Estimates for ideal, clean interfaces

| compound | theory | remark | interfacial work of separation [J/m²] |
|---|---|---|---|
| interface between Rh(001) and Bi2O3(−101) | ML-predicted r²SCAN+rVV10 | this method failed a lab check: a work of adhesion's change between two substrates | 1.48 |
| interface between Nb(110) and TiSi(110) | ML-predicted r²SCAN+rVV10 | this method has passed no lab check, and failed one on pairs that react | 3.46 |
| I-42d AgAlSe2(101) on F-43m YNiSb(110) | ML-predicted r²SCAN+rVV10 | - | 1.42 |
| cubic Li3Sb(100)/rhombohedral AlF3(10-11) interface | ML-predicted r²SCAN+rVV10 | - | 1.01 |
| orthorhombic CoGe2(111)/tetragonal CuAl2(101) interface | ML-predicted r²SCAN+rVV10 | - | 2.23 |
| Pbam Ru5Si3(100) on Fm-3m Pd(100) | ML-predicted r²SCAN+rVV10 | - | 4.19 |
| Pm-3m LaSn3(110) on P-6m2 ZrTe(11-20) | ML-predicted r²SCAN+rVV10 | - | 1.62 |
| fcc Ag(111)/tetragonal ZrS(001) interface | ML-predicted r²SCAN+rVV10 | - | 0.91 |
| interface between Ga(010) and Ti2N(111) | ML-predicted r²SCAN+rVV10 | this method has passed no lab check, and failed one on pairs that react | 2.35 |
| P213 RhSi(110) on R-3m Th3N4(0001) | ML-predicted r²SCAN+rVV10 | this method failed a lab check: work of separation | 1.91 |
| Pbam Ru5Si3(010) on Pnma ZrGe(001) | ML-predicted r²SCAN+rVV10 | - | 3.32 |
| I4/mcm W2B(101) on I4/mmm In(101) | ML-predicted r²SCAN+rVV10 | - | 2.84 |
| Pnma MoO3(100) on P42/nmc ZrO2(100) | ML-predicted r²SCAN+rVV10 | - | 0.62 |
| Sr(001) on ScN(001) (rock salt structure) | ML-predicted r²SCAN+rVV10 | this method failed its lab check | 0.76 |
| P63/mmc Ru(0001) on Imm2 Cu2SnTe3(121) | ML-predicted r²SCAN+rVV10 | - | 2.56 |
| I4/mmm TiH2(101) on P-1 Nb2Se9(010) | ML-predicted r²SCAN+rVV10 | this method failed a lab check: work of separation | 1.03 |
| Mg(0001) on PbWO4(101) (scheelite structure) | ML-predicted r²SCAN+rVV10 | this method failed a lab check: a work of adhesion's change between two substrates | 0.55 |
| Fddd Ag2SO4(011) on Fm-3m NaCl(100) | ML-predicted r²SCAN+rVV10 | - | 0.55 |
| hexagonal Zr5Al3C(0001)/rhombohedral NaInSe2(01-12) interface | ML-predicted r²SCAN+rVV10 | this method failed a lab check: work of separation | 2.25 |
| hexagonal MgB2(0001)/antiperovskite K3OI(110) interface | ML-predicted r²SCAN+rVV10 | this method failed a lab check: work of separation | 0.69 |
| Pnma CaH2(001) on I-42d MgGeP2(100) | ML-predicted r²SCAN+rVV10 | - | 0.83 |
| hexagonal Mg(10-10)/monoclinic TaON(100) interface | ML-predicted r²SCAN+rVV10 | this method failed a lab check: work of separation | 1.5 |
| interface between Sc(0001) and MoSi2(001) | ML-predicted r²SCAN+rVV10 | this method has passed no lab check, and failed one on pairs that react | 3.9 |
| hexagonal Tm(0001)/α-Pt2Si(112) interface | ML-predicted r²SCAN+rVV10 | - | 4.38 |
| cubic BAs(110)/cubic Ag2O(110) interface | ML-predicted r²SCAN+rVV10 | - | 1.35 |
| cubic ScAuSn(100)/tetragonal SnO2(110) interface | ML-predicted r²SCAN+rVV10 | - | 1.87 |
| C40 TaGe2(0001)/Mn5Si3-type Y5Si3(0001) interface | ML-predicted r²SCAN+rVV10 | - | 2.72 |
| body-centered tetragonal In(110)/cubic OsSi(100) interface | ML-predicted r²SCAN+rVV10 | this method failed a lab check: work of separation | 2.52 |
| cubic FeNi3(100)/tetragonal Nb21S8(100) interface | ML-predicted r²SCAN+rVV10 | - | 4.08 |
| orthorhombic Te2SO7(010)/cubic Li3Sb(100) interface | ML-predicted r²SCAN+rVV10 | - | 0.99 |
| orthorhombic BaCO3(100)/hexagonal LiO(0001) interface | ML-predicted r²SCAN+rVV10 | - | 0.59 |
| tetragonal K2MgH4(001)/orthorhombic Rb2P3(111) interface | ML-predicted r²SCAN+rVV10 | - | 0.28 |